Compound  Space group  System  Functional  Formation energy E_f [eV]
Sc5Co2In4  Pbam  neutral Sc vacancy, Sc-rich  ML-DFT (r2SCAN)  1.8
Ti2HfUC4  R3m, #160  neutral vacant C site, C-rich limit  ML-DFT (r2SCAN)  0.9
InAu8Sb2  P-1, #2  neutral vacant Au site, Au-rich limit  ML-DFT (r2SCAN)  0.2
Al2Fe2Ag2S3O4  Ia-3  neutral Fe vacancy, Fe-rich  ML-r2SCAN+U  4.1